Estimated by a model fitted to DFT

- Pm (0001) [P6<sub>3</sub>/mmc]/ScB<sub>12</sub> (100) [Fm-3m] interface: ML-predicted r2SCAN+rVV10 ideal work of separation 3.51 J m-2
- B<sub>13</sub>C<sub>2</sub> (01-12) [R-3m]/Ni<sub>3</sub>B (010) [Pnma] interface: ML-predicted r2SCAN+rVV10 ideal work of separation 4.89 J m-2
- SnO<sub>2</sub> (110) [P4<sub>2</sub>/mnm]/FeF<sub>2</sub> (001) [P4<sub>2</sub>/mnm] interface: ML-predicted r2SCAN+rVV10 ideal work of separation 1.78 J m-2
- TbZn (100) [Pm-3m]/Ta<sub>2</sub>C (01-11) [P-3m1] interface: ML-predicted r2SCAN+rVV10 ideal work of separation 3.16 J m-2
- OsP<sub>2</sub> (010) [Pnnm]/Al<sub>6</sub>Ge<sub>5</sub> (10-11) [R-3c] interface: ML-predicted r2SCAN+rVV10 ideal work of separation 1.89 J m-2
- LaRu<sub>2</sub> (111) [Fd-3m]/LaAlO<sub>3</sub> (0001) [R-3c] interface: ML-predicted r2SCAN+rVV10 (remark: this method failed a lab check: work of separation) ideal work of separation 1.85 J m-2
- Pnma Pt2Ge3(201) on Pm-3m FeNi3(100): ML-predicted r2SCAN+rVV10 ideal work of separation 3.63 J m-2
- SrPd<sub>2</sub> (110) [Fd-3m]/CdTe (110) [F-43m] interface: ML-predicted r2SCAN+rVV10 (remark: this method failed a lab check: work of separation) ideal work of separation 1.36 J m-2
- Fm-3m Al(110) on P21/m Y2S3(10-1): ML-predicted r2SCAN+rVV10 (remark: this method failed a lab check: work of separation) ideal work of separation 0.65 J m-2
- SiC<sub>2</sub>N<sub>4</sub> (111) [Pn-3m]/B<sub>6</sub>O (0001) [R-3m] interface: ML-predicted r2SCAN+rVV10 ideal work of separation 1.75 J m-2
- P-3m1 Sc2C(0001) on P63/mcm Zr5Ge3(10-10): ML-predicted r2SCAN+rVV10 ideal work of separation 3.01 J m-2
- ZrO<sub>2</sub> (100) [Pca2<sub>1</sub>]/SbI<sub>3</sub> (10-11) [R-3] interface: ML-predicted r2SCAN+rVV10 ideal work of separation 0.54 J m-2